Neural-network predictions for known or invented materials (not calculations).

BaGeN2 [Pna21], Ge vacancy
functional: ML-HSE06
remark: further charges may be stable
transition level above valence band (0/-1): 2.19 eV

PbY2S4 bilayer
functional: ML-r²SCAN+rVV10
remark: this method failed a lab check
work of separation: 0.346 J/m²

(1 1 1)-oriented cubic InTc3O12 surface [Ia-3]
functional: ML-r2SCAN
ionization potential: 8.57 eV

tetragonal MnFe2In [I4/mmm]
functional: ML-r2SCAN
bulk modulus: 114 GPa

Si13H9AuCl3Co [P-1]
functional: ML-r²SCAN+rVV10
hole mass: 1.50 m_e

rhombohedral Ni2FeTi3(VO4)6 [R3]
functional: ML-r²SCAN+U
shear modulus: 49.0 GPa

(1 0 0)-oriented orthorhombic MnI2 surface [Pnma]
functional: ML-r2SCAN
surface energy: 0.10 J/m²

rhombohedral Rh3Sr2Sb2 [R-3m]
functional: ML-PBEsol with spin–orbit coupling
resistivity at 300 K: 45.9 μΩ cm

orthorhombic MgSnTe2 [Pna21], v_Mg migration, ion charge: 2, path: the easiest
functional: ML-r²SCAN on a learned potential's paths
migration barrier: 0.63 eV

amorphous SiO2/HfO2 with a mixed-oxide dipole layer (75% Sr, 25% Ce)
functional: ML-r2SCAN
remark: a learned potential made the glass; this method failed a lab check; the HfO2 is largely crystalline
threshold shift: -0.912 V

amorphous P65Nb25Fe10 oxide
functional: ML-r²SCAN+rVV10
remark: a learned potential made the glass
formation energy: -2.42 eV/atom

amorphous Ge32Si18Sb5Ga31S14
functional: ML-HSE06
remark: a learned potential made the glass
estimated gap without tail states: 1.79 eV

melt-quenched amorphous Hf18.8Al17.2Zr3.1O43.2N17.6
functional: ML-r²SCAN with HSE06's shift
remark: a learned potential made the glass; this method failed a lab check
estimated Tauc gap: 3.91 eV

Pb2TiO(AsO4)2 [P21/c]
functional: ML-r2SCAN
mean electron mass: 3.2 electron masses

Mg0.5Zr0.5O0.91N0.39/4H-SiC stack
functional: ML-r²SCAN with hybrid band edges
remark: a learned potential made the glass; this method failed a lab check
electron barrier: -0.09 eV

LuZr on amorphous Al2O3
functional: ML-r2SCAN
remark: a learned potential made the glass
unrelaxed work of separation: 3.88 J/m²

orthorhombic BaNb2O6 [C222]
functional: ML-LDA
electronic permittivity: 4.80

P-6m2 MoP(10-10) on F-43m BAs(110)
functional: ML-r²SCAN+rVV10 with HSE06 band edges
remark: this method failed a lab check
electron barrier: 1.11 eV

amorphous As44Si34Sn22 oxide
functional: ML-r²SCAN+rVV10
remark: a learned potential made the glass
density: 3.86 g/cm³

tetragonal YPdSb [P4/nmm]
functional: ML-r2SCAN
energy of formation: -1.15 eV per atom

CuPd(110) on Ta2C(01−12) (anti-CdI2 structure)
functional: ML-r²SCAN+rVV10
remark: this method failed a lab check
work of separation: 3.88 J/m²

Bi0.5La0.5ScO3–KSb0.75Ta0.25O3 heterointerface, (001) orientation, at the in-plane lattice constant of SrTiO3
functional: an ML model of a dielectric-dependent hybrid with spin–orbit coupling
remark: this method failed a lab check
electron barrier from the first layer into the second: -2.04 eV

K3NbO4 [Pnma]
functional: ML-r²SCAN+rVV10
remark: without LO-TO splitting
top optical phonon: 844 cm⁻¹

NbMn2Co4Sb4 [P4/mmm]
functional: ML-r2SCAN
shear modulus: 48.7 GPa